| crystal | symmetry | functional | conduction spin splitting coefficient α [eV Å] |
|---|---|---|---|
| AgPS | Pnma, No. 62 | ML-r2SCAN + SOC | 0.000 |